Every entry in this file is a machine-learned estimate of what the listed functional would return, not a calculated or measured result. Some random noise has been added.

The short answer is that the ML-estimated r2SCAN+rVV10 separation energy per unit area (after relaxation, impurity kept on the side that minimizes the energy) for the NiAl(110)/α-MoB-type WB(112) stack with Mg at an areal density of 13.0 nm^-2 between the layers (remark: this method has passed no lab check, and failed one on pairs that react) is 2.3 J/m2.
ML-estimated HSE06 pair binding energy for the Ti interstitial immediately neighbouring one Co atom in an interstitial position in germanium (remark: all defects neutral): about 1.8 eV.
The ML-estimated HSE06 value of the neutral-pair binding energy for a defect pair in SiGe, ordered as zinc blende (the real alloy is random) with Fe at an interstitial site next to substitutional vanadium on the Ge site is 1.58 eV.
Method: ML-estimated r2SCAN; property: interface segregation energy; structure: an interface between ZrGe (FeB type) and SiGe(001) containing Li at an interstitial site (remark: an idealized interface); value: about -0.81 eV.
Within ML-estimated HSE06, the defect-pair binding energy (all species neutral, positive for attraction) for the first-neighbour pair formed by Hf at a site normally held by Si and Pd on the Si sublattice in SiGe, ordered as zinc blende (the real alloy is random) comes to 1.00 eV.
The ML-estimated HSE06 prediction for the pairing energy (isolated neutral defects minus neutral pair, positive if bound) of a single Ti atom replacing Al next to substitutional Mn on the Al site in Al2O3 (R-3c) is 1.3 eV.
The relaxed film-substrate work of separation that ML-estimated r2SCAN assigns to Al2O3(0001) (corundum structure) coated with Sn(100), with 1.08 ML of H at the boundary (remark: not checked against measurements) is 0.06 J/m².
The neutral-state binding energy for substitutional Bi on the Ga site paired with Co substituting for Ga at nearest-neighbour distance in GaN (P63mc), according to ML-estimated HSE06, is about 1.13 eV.
